Estimates, from a fitted model

# ML-estimated band gap [eV]; ML-estimated formation enthalpy [eV/at.]; ML-estimated thermal conductivity κ [W/m·K]; ML-estimated linear thermal expansion coefficient [10⁻⁶/K]
sodium cadmium sulfide (Na₂CdS₂) (No. 72), 2.9 -1.07 2.0 22.3
NaBi₀.₉₉B₀.₀₁O₂, 2.5 -1.48 1.6 19.1
Sr0.09Ca2.91Ti2Si3O12, 1.7 -3.36 4.1 7.9
ZnCu2Sn0.5Ge0.5Se4, 1.1 -0.47 2.5 9.6
CoV(SO₄)₂, 2.5 -1.73 2.7 11.4
lithium aluminum disulfide (No. 122), 4.8 -1.50 11 8.9
Ge₀.₂Pb₀.₈S, 1.4 -0.47 0.62 16.7
Ba2GaNbO6, 3.7 -3.02 3.6 9.6